Crystal & Space group & Case & Theory & E$_{vac}$ − E$_F$ [eV] \\
\hline
ZnLi$_4$Si(10-11) surface & P6/mmm, No. 191 & - & ML-DFT (PBEsol) & 2.79 \\
Sr2Rh & I4/mmm & (101) surface & ML-r2SCAN meta-GGA & 2.40 \\
Ta2GaCuGe2 & P63/mmc & (0001) surface & ML-r2SCAN meta-GGA & 4.42 \\
Sn3O & P312 & (2-1-12) surface & ML-r2SCAN meta-GGA & 4.23 \\
Ti$_3$Zr$_4$Hf$_8$N$_{15}$(201) surface & C2/m, No. 12 & - & ML-r2SCAN meta-GGA & 2.49 \\
GaZr$_3$(10-10) surface & P6$_3$/mmc, No. 194 & - & ML-DFT (PBEsol) & 3.92 \\
CdLa$_2$Si$_2$(110) surface & P4/mbm, No. 127 & - & ML-r2SCAN meta-GGA & 3.22 \\
Ba2ScPaO3 & P4/nmm & (001) surface & ML-r²SCAN+rVV10 & 2.28 \\